Estimated by a model fitted to DFT

Crystal & Symmetry & System & Method & Remark & Result \\
\hline
4H-silicon carbide & P6$_3$mc, #186 & substitutional B impurity at the C site paired with an interstitial Cl atom (B$_{\mathrm{C}}$–Cl$_{\mathrm{i}}$) & ML-predicted HSE & shallow levels aren't counted & transition level above valence band (+2/+1) 0.26 eV \\
monoclinic zirconia & - & substitutional S impurity at the O site paired with a substitutional Y impurity at the Zr site (S$_{\mathrm{O}}$–Y$_{\mathrm{Zr}}$) & ML-HSE & - & binding energy (positive if they attract) (S_O(+6) + Y_Zr(+1) → S_O–Y_Zr(+7)) 1.12 eV \\
α-gallium nitride & - & interstitial Cl atom paired with an interstitial H atom (Cl$_{\mathrm{i}}$–H$_{\mathrm{i}}$) & surrogate HSE & - & binding energy (positive if they attract) (Cl_i(-1) + H_i(+1) → Cl_i–H_i(0)) 1.45 eV \\
La2O3 & P-3m1 & Se migration by the vacancy mechanism, hexagonal, on O's site, paired with a vacancy of O, charge 0 & surrogate r²SCAN & - & migration barrier 2.93 eV \\